A fitted model's guesses for possibly hypothetical materials (not simulated directly):

Within ML-RPBE, the (001) facet of monoclinic Cu1 Ru1 Zn4 (C2/m, No. 12) is found to have an E<sub>ad</sub> of H using RPBE of -0.08 eV.